Estimates, from a fitted model

# ML-estimated Debye temperature [kelvins]; ML-estimated bulk modulus [GPa]; ML-estimated melting point T_m [K]; ML-estimated highest optical mode frequency [cm⁻¹]
Tl3Fe2Se4 is 142 27 930 249
La2Pd2Ge is 205 77 1409 180
BiMg is 159 35 745 188